Task: estimate the ML-r2SCAN+U result for Ti6Tc2Sn6O25 (Pca21, #29).
Answer: estimated VBM–CBM gap 0.93 eV

Task: estimate the ML-r2SCAN+rVV10 result for the interface between In(101) and rock salt-type LiF(001) (remark: this method failed a lab check).
Answer: work of separation 0.26 J/m2

Task: estimate the ML-r2SCAN+U result for Mg6Fe5Sb4O21 (Amm2, #38).
Answer: estimated VBM–CBM gap 1.12 eV

Q: What does ML-r2SCAN meta-GGA give for AgB (Immm, #71)?
A: The bulk modulus B is 126 GPa.

Q: What does ML-r2SCAN+rVV10 give for bilayer HfNbS4 (remark: this method failed a lab check)?
A: The work of separation is 0.325 J/m2.

Q: What does ML-r2SCAN+rVV10 with HSE06 band edges give for Va_Mn in MgMn2Se3 (P63/mcm, #193) (remark: further charges may be stable)?
A: The charge-state transition level (0/1-) referenced to the VBM is 0.36 eV.

Q: What does ML-HSE06, on the structure from r2SCAN+U give for BiCoO(PO4) (P-1, #2)?
A: The electronic part of the relative permittivity (εel) is 3.73.

Task: estimate the ML-r2SCAN meta-GGA result for non-crystalline SiTaLaON (24.4 at.% Si, 8 at.% Ta, 4 at.% La, 40.7 at.% O and 22.9 at.% N) (remark: a learned potential made the glass).
Answer: estimated bandgap with tail states 2.57 eV